Estimates, from a fitted model

# ML-estimated shear modulus [GPa]; ML-estimated energy of formation [eV per atom]; ML-estimated T_m [K]; ML-estimated total thermal conductivity [W/m·K]
Li<sub>1.88</sub>Tm<sub>0.12</sub>PtB<sub>2</sub> | 62 -0.48 1534 22.9
TlCu3B3F16 | 14.8 -2.5 668 1.67
BaSi2NiO6 | 44.0 -2.9 1777 2.77
MnNbV | 68 -0.13 1819 19.3
FeHO | 38.4 -1.0 984 4.53
strontium lutetium oxide | 73 -3.7 2478 2.58
TmMgI<sub>3</sub>Cl<sub>2</sub> | 9.3 -1.8 871 0.82
BaH<sub>6</sub>O<sub>4</sub> | 15.4 -1.5 674 1.58
F<sub>3</sub>LiSr | 47.1 -3.8 1239 3.51
Ti<sub>0.885</sub>Cr<sub>0.056</sub>Fe<sub>0.056</sub>O<sub>0.0018</sub> | 41.9 -0.03 1475 7.2
CuSb<sub>15</sub> | 21.0 0.02 634 11.1
dibarium germanate | 34.3 -2.8 1880 2.17
Ti<sub>2</sub>CSe | 108 -1.2 2540 21.2
CuBr2O6 | 14.9 -0.17 549 2.11
Ti2BS | 110 -1.2 2249 31.1
RhCo<sub>2</sub> | 94 -0.01 1694 93